In place of calculations or measurements, all entries below give a machine-learned model's estimate of what the named method would yield. Some random noise has been added.

The defect-pair binding energy (all species neutral, positive for attraction) for substitutional La on the Mg site immediately neighbouring an empty O lattice site in MgO, according to ML-estimated HSE06, is about 0.8 eV.
For Ca substituting for Ti directly beside Si at a site normally held by O in TiO2 (I41/amd), ML-estimated HSE06 gives the defect binding energy (pair and separate parts all uncharged, positive means bound) as 2.1 eV.
The ML-estimated HSE06 functional places the neutral complex binding energy for Sc2O3 containing Nb at an interstitial site and an extra Na atom between lattice sites as nearest neighbours at -0.1 eV.
With the ML-estimated HSE06 functional, the defect-pair binding energy for a single Li interstitial as a nearest neighbour of a single S atom replacing C in 4H-SiC (remark: all defects neutral) works out to 0.5 eV.
Using ML-estimated HSE06, we find that the neutral-pair binding energy for Sb occupying one O site and Ag at an interstitial site in adjacent positions in the SiO2 lattice is about 3.91 eV.
